Surrogate-model predictions (not calculations)

When Bi2MoO5Cl2 (P2/c) is calculated with ML-r2SCAN+rVV10, the conduction-band effective mass is 1.4 m₀.

We ran ML-r2SCAN+rVV10 on K13Sr4TlCl22 (potassium strontium thallium chloride) (Fm-3m) and found that its conduction-band effective mass is 1.2 m₀.

We ran ML-r2SCAN+U on F1 K1 La1 O9 P2 V1 (P-1) and found that its conduction-band effective mass is 12 m₀.

When BaSrCu2S3 (barium strontium copper sulfide) (C2/c) is calculated with ML-r²SCAN, the conduction-band effective mass is 0.6 m₀.

We ran ML-r²SCAN on Ag1 La6 Li1 O14 Si2 (P6_3) and found that its conduction-band effective mass is 1.4 m₀.

We ran ML-r2SCAN+rVV10 on Rb2UBr6 (rubidium uranium bromide) (P-1) and found that its conduction-band effective mass is 16 m₀.

When ZnRh2SiS6 (C2/m) is calculated with ML-r2SCAN+rVV10, the conduction-band effective mass is 0.8 m₀.

We ran ML-r2SCAN+rVV10 on Rb2BaS2 (rubidium barium sulfide) (P-6m2) and found that its conduction-band effective mass is 0.4 m₀.